Crystal  Space group  Method  Onset of direct absorption at 10 per μm [eV]
UReSb4H4C4O7  P21  ML-r2SCAN+rVV10 shifted to the HSE06 gap  2.40
C2H8FN4O4P  Cc  ML-r2SCAN+rVV10 shifted to the HSE06 gap  6.72
Li4Cu2SbAsS8  C2/c  ML-r2SCAN shifted to the HSE06 gap  2.32
ZnMoF6  C2/m  ML-r2SCAN+U+rVV10 shifted to the HSE06 gap  5.73
MgCoCrS4  Imma  ML-r2SCAN+rVV10 shifted to the HSE06 gap  2.55
Cd2SiS4  I-4  ML-r2SCAN shifted to the HSE06 gap  4.28
Rb2BaNaPaSe5  P2/m  ML-r2SCAN+rVV10 shifted to the HSE06 gap  2.95
Ba3GeBrClF8  P-1  ML-r2SCAN+rVV10 shifted to the HSE06 gap  7.17
C11H21AlO6  P1  ML-r2SCAN+rVV10 shifted to the HSE06 gap  6.68
LaHI2  P213  ML-r2SCAN+rVV10 shifted to the HSE06 gap  4.28
Sn2GeSb3F15  I222  ML-r2SCAN shifted to the HSE06 gap  5.46
Tl2Tc3MoO12  C2/m  ML-r2SCAN+U shifted to the HSE06 gap  1.63
K2MgCoF10  P1  ML-r2SCAN+U shifted to the HSE06 gap  2.92
barium zirconium selenide  P63  ML-r2SCAN shifted to the HSE06 gap  1.75
RaSr2(O2)3  C2/m  ML-r2SCAN shifted to the HSE06 gap  5.72
NaCaAs  P4/nmm  ML-r2SCAN+rVV10 shifted to the HSE06 gap  2.69
SbS2  P21  ML-r2SCAN+rVV10 shifted to the HSE06 gap  2.26
KHC4O4Cl2  P1  ML-r2SCAN shifted to the HSE06 gap  4.66
SrMgW2O8  I-4m2  ML-r2SCAN shifted to the HSE06 gap  6.39
La4Ga3SnSbO15  P21/c  ML-r2SCAN shifted to the HSE06 gap  5.67
Ca2Y6GaH2O13  Pc  ML-r2SCAN shifted to the HSE06 gap  5.56
Zr2VO6  P312  ML-r2SCAN+U shifted to the HSE06 gap  4.15
strontium sulfate  P-1  ML-r2SCAN+rVV10 shifted to the HSE06 gap  8.98
Sr4OI6  P63mc  ML-r2SCAN+rVV10 shifted to the HSE06 gap  5.43
TlSbOTe  P21  ML-r2SCAN shifted to the HSE06 gap  1.85
CsNaS  P4/nmm  ML-r2SCAN+rVV10 shifted to the HSE06 gap  4.29
TlLaSeS  R3m  ML-r2SCAN+rVV10 shifted to the HSE06 gap  3.46
Ba2Be3Zn3C8O24  P2/c  ML-r2SCAN+U shifted to the HSE06 gap  7.73
BaThWN4  P21/m  ML-r2SCAN shifted to the HSE06 gap  3.94
SrAs2S6  C2/c  ML-r2SCAN+rVV10 shifted to the HSE06 gap  3.01
Si26H30N8O6S2  P-1  ML-r2SCAN+rVV10 shifted to the HSE06 gap  3.99
Rb4CeSe4  C2/m  ML-r2SCAN+rVV10 shifted to the HSE06 gap  2.33